Surrogate-model predictions

formula  system  theory  migration barrier [eV]
diamond-cubic Si  vacancy-assisted diffusion of substitutional Ga on Si sites, -2 charge state  surrogate r²SCAN  1.2